Predictions of a model fitted to DFT for materials that may not exist.

Crystal; Symmetry; Method; Electrical resistivity at 300 K [μΩ cm]
BaHo3Ga13Pd6; C2/m, no. 12; ML-DFT (r2SCAN); 37.3